Rough figures, taken from calculations and perturbed at random

approximate DFT-HSE06 predicts that the C-O pair (C_{N}–Oᵢ) in β-Si₃N₄ (remark: the host may rearrange around C_N–O_i(-3)) has a (-1/-3) defect level above the top of the valence band of 4.45 eV. approximate DFT-HSE06 predicts that the P-O pair (P_{C}–Oᵢ) in 4H-SiC [P6₃mc, No. 186] (remark: P_C–O_i(+1) is lower with its parts further apart; at or just beyond a band edge in HSE06) has a (+3/+1) defect level above the top of the valence band of -0.04 eV. approximate DFT-HSE06 gives the Mg-Ta pair (Mg_{Hf}–Ta_{Hf}) in monoclinic HfO₂ [P2₁/c, No. 14] a (-2/-3) defect level above the top of the valence band of 5.59 eV. approximate DFT-HSE06 predicts that O vacancy in HfZrO4 [Pc] (an ordered alloy) has a (+2/+1) defect level above the top of the valence band of 3.74 eV. approximate DFT-HSE06 predicts that the C-F pair (C_{O}–F_{O}) in corundum (Al₂O₃) (remark: C_O–F_O(+4) may not be converged) has a (+4/+3) defect level above the top of the valence band of 2.36 eV. approximate DFT-HSE06 gives the Nb-O pair (Nb_{Zr}–Oᵢ) in monoclinic ZrO₂ [P2₁/c, No. 14] (remark: Nb_Zr–O_i(+1) is lower with its parts further apart) a (+2/+1) defect level above the top of the valence band of 0.47 eV. approximate DFT-HSE06 predicts that the Mg-Zn pair (Mg_{Al}–Zn_{Al}) in AlN has a (0/-1) defect level above the top of the valence band of 0.91 eV. approximate DFT-HSE06 predicts that the Ga-Ga pair (Ga_{As}–Ga_{As}) in GaAs has a (0/-1) defect level above the top of the valence band of 0.53 eV. approximate DFT-HSE06 predicts that the Al-C pair (Al_{B}–C_{B}) in h-BN (remark: some electrons of Al_B–C_B(-2) may be the host's own; the host may rearrange around Al_B–C_B(-2)) has a (-1/-2) defect level above the top of the valence band of 5.2 eV. approximate DFT-HSE06 gives F on O's site next to F on O's site in MgO [Fm-3m] a (+2/0) defect level above the top of the valence band of 5.94 eV. approximate DFT-HSE06 predicts that Al on Si's site next to C on N's site in Si2N2O [Cmc21] (remark: the host may rearrange around Al_Si–C_N(+2)) has a (+2/0) defect level above the top of the valence band of 1.27 eV.